Surrogate-model predictions

bixbyite In2O3, one O atom in an interstitial position immediately neighbouring Y occupying one In site by ML-predicted HSE06 (remark: shallow levels aren't counted) => (+2/+1) level measured from the valence band maximum 0.67 eV
monoclinic ZrO2, nearest-neighbour configuration of one N atom in place of a host O atom and one Ba atom in place of a host Zr atom by ML-HSE06 (remark: shallow levels aren't counted) => ε(+3/+2) measured down from the conduction band edge 3.7 eV
SnO2 [P42/mnm], Mo_Sn with a neighbouring V_Sn in the -2 charge state, rutile by surrogate r2SCAN => rate-limiting migration barrier 3.77 eV
germanium, Bi on Ge's site next to N on Ge's site by surrogate HSE06 => binding energy (positive if they attract) (Fermi level at the valence band's top) 0.63 eV
zinc-blende BAs, Al substituting for B paired with a H atom at an interstitial site by surrogate HSE06 (remark: shallow levels aren't counted) => +1/0 transition level relative to the CBM (downward) 1 eV
orthorhombic Si2N2O, Ta_Si-V_O pair by surrogate HSE06 => binding energy (attraction positive) for Ta_Si(+1) + v_O(0) → Ta_Si–v_O(+1) 0.99 eV
crystalline InGaZnO4, with Ga and Zn ordered in rows, substitutional calcium on the zinc sublattice paired with lithium at a zinc site by surrogate HSE06 (remark: shallow levels aren't counted) => ε(0/-1) − E_V 0.71 eV
ZnTe [F-43m], complex of the vanadium interstitial and a K substitutional on Zn by ML-HSE06 => binding energy (positive if they attract) (K_Zn(-1) + vanadium_i(+2) → K_Zn–vanadium_i(+1)) 0.89 eV
tetragonal SrTiO3, Cl on the O site paired with a O vacancy in charge state +1 by surrogate HSE06 => migration energy 2.19 eV
rhombohedral LaAlO3, Zr_Al-F_i complex by estimated HSE06 (remark: shallow levels aren't counted) => +2/+1 level, VBM-referenced 0.25 eV
4H-SiC, C at a site normally held by Si as a nearest neighbour of Ga on the C sublattice by ML-estimated HSE06 => charge-conserving binding energy for C_Si(0) + Ga_C(+2) → C_Si–Ga_C(+2) 2.11 eV
hexagonal La2O3, 1NN complex of the S_O substitutional defect with the Li_i defect by ML-predicted HSE06 => binding energy in the neutral charge state 0.22 eV
Hf0.5Zr0.5O2 in hafnia's polar orthorhombic form, with Hf and Zr in alternate (001) planes, Sc on Hf's site next to Zn on Hf's site by surrogate HSE06 => binding energy (Fermi level at the conduction band's bottom) -0.37 eV
monoclinic HfO2, P on O's site next to Ta on Hf's site by ML-estimated HSE06 (remark: shallow levels aren't counted) => (-1/-2) level measured from the valence band maximum 5.29 eV
anatase TiO2 [I41/amd], single As atom replacing Ti adjacent to one Li atom in place of a host Ti atom by ML-estimated HSE06 => binding energy (positive if they attract) (As_Ti(-1) + Li_Ti(-3) → As_Ti–Li_Ti(-4)) 0.01 eV
wurtzite AlN, first-neighbour pair formed by Fe at a site normally held by Al and the V_N defect by ML-estimated HSE06 (remark: shallow levels aren't counted) => ε(0/-1) − E_V 4.22 eV
SnO, diffusing C interstitials in charge state 0, tetragonal by estimated r2SCAN => rate-limiting migration barrier 1.3 eV
corundum (Al2O3), 1NN complex of Na on the Al sublattice with La occupying one Al site by ML-HSE06 (remark: shallow levels aren't counted) => +2/+1 ionization level above the VBM 0.27 eV
diamond cubic Si [Fd-3m], nearest-neighbor pair of interstitial Mn and As in place of one Si atom by ML-predicted HSE06 => binding energy (positive if they attract) (between neutral defects) 0.36 eV
cubic Sc2O3, interstitial Fe next to interstitial Na by surrogate HSE06 => energy lowering upon pairing, Fe_i(0) + Na_i(+1) → Fe_i–Na_i(+1) 0.24 eV
wurtzite GaN [P63mc], interstitial K next to one Ni atom in an interstitial position by ML-estimated HSE06 => charge-conserving binding energy for K_i(+1) + Ni_i(0) → K_i–Ni_i(+1) 0.17 eV
B3 AlAs, N substituting for As adjacent to a single C interstitial by surrogate HSE06 => binding energy with pair and constituents neutral 1.28 eV
NiSi2, Bi_Ni–V_Ni pair, fluorite-type by surrogate r2SCAN => migration barrier 3.58 eV
cubic Y2O3 [Ia-3], single Al atom replacing Y and interstitial Fe side by side by surrogate HSE06 => reaction energy gain for Al_Y(-1) + Fe_i(0) → Al_Y–Fe_i(-1) 0.69 eV
B1 MgO, substitutional Sn on the Mg site and a single F atom replacing O side by side by surrogate HSE06 => binding energy (positive if they attract) (Fermi level at mid-gap) -1.13 eV
zinc-blende ZnS, Sn in interstitial configuration, q = +4 by estimated HSE06 => long-range migration barrier 1.78 eV
wurtzite ZnO, substitutional Ge on the Zn sublattice beside Ge substituting for Zn by estimated HSE06 => binding energy (positive if they attract) (Ge_Zn(+1) + Ge_Zn(+1) → Ge_Zn–Ge_Zn(+2)) 0.2 eV
β-Si3N4, Be_Si-Na_i complex by surrogate HSE06 => neutral binding energy 5.91 eV
beta-Ga2O3, first-neighbour pair formed by the P_O substitutional defect and interstitial C by estimated HSE06 (remark: shallow levels aren't counted) => transition level above valence band (+1/0) 3.35 eV
zinc-blende InP, Ga_P-Cu_i complex by ML-predicted HSE06 => binding energy (attraction positive) for Ga_P(+1) + Cu_i(+1) → Ga_P–Cu_i(+2) 0.07 eV
ZnSe [F-43m], Cr on interstitial sites carrying total charge +1, zinc-blende by ML-predicted r2SCAN => migration energy 0.5 eV
TaC [Fm-3m], vacancy-mediated phosphorus diffusion, rock-salt, on C's site, paired with a vacancy of C by surrogate r2SCAN => kinetic barrier to long-range diffusion 3.94 eV